Rough figures, taken from calculations and perturbed at random.

Using approximate r2SCAN (Ansatz, on a learned potential's structure, mesh ang: 32), we find that the segregation energy per defect for a Σ9(114) grain boundary in Cu with O in hole 1 is about -0.7 eV.
When a Σ3(112) grain boundary in Mo with O in hole 1, in a 2-fold cell is treated with approximate r2SCAN (VASP, on a learned potential's structure, cutoff ev: 450, mesh ang: 32, semicore: True), the segregation energy per defect is -1.64 eV.
Approximate DFT (r2SCAN) predicts the segregation energy per defect for a (112̄3) GB in Ru with S substituting for Ru at the site of small Voronoi volume to be about -2.90 eV.
Property: segregation energy per defect; system: a (202̄1) ruthenium grain boundary decorated with an interstitial S atom in void 1 and a substitutional O atom on the dilated lattice site; approximate r2SCAN (Ansatz, on a learned potential's structure, grain ang: 16, mesh ang: 48, relaxed ang: 11) value: -1.61 eV.
In this work, the segregation energy per defect for W Σ9(114) GB + C_i (site 1, 2× cell) at the approximate r2SCAN (Ansatz, relaxing) level is -3.20 eV.
Note that the approximate r2SCAN (Ansatz, relaxing) segregation energy per defect for a Σ13(510) grain boundary in Mo with S in hole 1 and O in hole 2, in a 2-fold cell is about -3.09 eV.
In the approximate DFT (r2SCAN) description of a Σ9(114) grain boundary in W with N in hole 1, the segregation energy per defect is -2.13 eV.
For a system consisting of a Σ11(332) grain boundary in Ir with Cl for its roomy atom and Cl for its tight atom, the approximate DFT (r2SCAN) segregation energy per defect is about -2.7 eV.
Method: approximate r2SCAN (Ansatz, on a learned potential's structure, coarse mesh); property: segregation energy per defect; structure: the tungsten Σ5(100) twist boundary with interstitial nitrogen at site 2; value: about -3.66 eV.
Evaluating the segregation energy per defect for the Cu Σ17(410) GB with a loose-site vacancy and a tight-site vacancy with approximate DFT (r2SCAN) gives about -0.1 eV.
Note that the approximate r2SCAN (Ansatz, relaxing) segregation energy per defect for a (10-13) grain boundary in Ru with its tight atom taken out is -0.59 eV.
Next is a Σ11(113) Rh GB with N inserted interstitially at position 1, where approximate DFT (r2SCAN) puts the segregation energy per defect at about -0.23 eV.
Within the approximate LDA (Quantum ESPRESSO, on a learned potential's structure, mesh ang: 31) approximation, the segregation energy per defect for the Mo Σ3(112) grain boundary with S substituted at the loose site takes the value -1.1 eV.
We consider the Cu Σ17(410) GB with a loose-site vacancy and a tight-site vacancy, for which the approximate r2SCAN (Ansatz, relaxing) segregation energy per defect is -0.57 eV.
The approximate r2SCAN (VASP, on a learned potential's structure, coarse mesh) prediction for the segregation energy per defect of a Σ17(530) boundary in tungsten containing F in interstitial void 1, S in interstitial void 3 and a monovacancy in place of the tightly packed atom is -3.1 eV.
With approximate r2SCAN (VASP, on a learned potential's structure, cutoff ev: 450, mesh ang: 32), the segregation energy per defect for a Σ5(310) Cu grain boundary (variant 2) co-doped with C (interstitial site 2) and S (tight substitutional site) is -0.3 eV.
With the approximate DFT (r2SCAN) functional, the segregation energy per defect for a (112̄4) grain boundary in Ru with interstitial C at site 3 works out to -0.61 eV.
Applied to a Σ5(210) GB in Cu with interstitial S at site 1 and substitutional S at the expanded site, approximate r2SCAN (VASP, on a learned potential's structure, mesh ang: 32) gives the segregation energy per defect as about -1.4 eV.
